crystal; symmetry; theory; remark; result
TiBa₂NaO₆; Fm-3m; ML-r²SCAN; -; predicted band gap 0.00 eV
Mn₂TiAs₃P; C2/m; ML-r²SCAN; -; plasma frequency 2.78 eV
YPr₃O₆; Ia-3; ML-r²SCAN; -; static dielectric constant 14.5
Te₅₈Al₂₇S₁₅ glass; -; ML-r²SCAN with HSE06's shift; "a learned potential made the glass; this method failed a lab check"; predicted Tauc gap 0.93 eV
Ni8As2P9; I-4m2; ML-r²SCAN; -; plasma frequency 3.27 eV
Ga₃Cr₂La₂(010) slab; P-1; ML-r²SCAN; -; work function 3.41 eV
Ge₅₁Sb₃₁S₁₈ glass; -; ML-HSE; a learned potential made the glass; predicted gap without tail states 1.37 eV
CaGa2Te2Se2; Cccm; ML-r²SCAN and r²SCAN+rVV10; -; static dielectric constant 14.8